# Predictions of a model fitted to DFT for possibly hypothetical materials (not simulated directly)

* AgTeO4 [P-1, No. 2], temperature: 300 K: ML-DFT (r2SCAN) κph 7.9 W m⁻¹ K⁻¹
* Sr2ZrO4 [Pbam], at 300 K: ML-r2SCAN+rVV10 κph 6.7 W m⁻¹ K⁻¹
* AuGeNbO5 [Pca2_1, No. 29], temperature: 300 K: ML-DFT (r2SCAN) κph 2.40 W m⁻¹ K⁻¹
* CuFeCr4Se4S4 [F-43m, No. 216], temperature: 300 K: ML-DFT (r2SCAN) κph 7.9 W m⁻¹ K⁻¹